{"formula": "La2TaGePdB", "sg": "P63mc", "xc": "ML-DFT (PBEsol)", "total density of states (TDOS) at EF [per eV per atom]": 0.65}
{"formula": "ordered Hf0.2Ti0.8Sn", "sg": "P4/mmm", "xc": "ML-r2SCAN meta-GGA", "total density of states (TDOS) at EF [per eV per atom]": 0.61}
{"formula": "Ir11Se16", "sg": "P-4m2", "xc": "ML-r2SCAN+rVV10", "total density of states (TDOS) at EF [per eV per atom]": 0.415}
{"formula": "Ba3Sn3N4", "sg": "P1", "xc": "ML-r2SCAN meta-GGA", "total density of states (TDOS) at EF [per eV per atom]": 0.145}
{"formula": "Ni6GeAs", "sg": "P4/mmm", "xc": "ML-r2SCAN meta-GGA", "total density of states (TDOS) at EF [per eV per atom]": 0.542}
{"formula": "Hf5Pd9As7", "sg": "Amm2", "xc": "ML-r2SCAN meta-GGA", "total density of states (TDOS) at EF [per eV per atom]": 0.264}
{"formula": "AgPd4", "sg": "R-3m", "xc": "ML-r2SCAN meta-GGA", "total density of states (TDOS) at EF [per eV per atom]": 1.18}
{"formula": "Y3Rh7Si4", "sg": "C2/m", "xc": "ML-r2SCAN meta-GGA", "total density of states (TDOS) at EF [per eV per atom]": 0.386}